{"compound": "CeAgC", "space_group": "No. 186", "method": "ML-r²SCAN", "Poisson's ratio ν": 0.33}
{"compound": "RhInO3", "space_group": "No. 166", "method": "ML-r²SCAN", "Poisson's ratio ν": 0.34}
{"compound": "SrY4Fe5", "space_group": "No. 123", "method": "ML-r²SCAN", "Poisson's ratio ν": 0.30}
{"compound": "HfPdAuZn", "space_group": "F-43m", "method": "ML-r²SCAN", "Poisson's ratio ν": 0.44}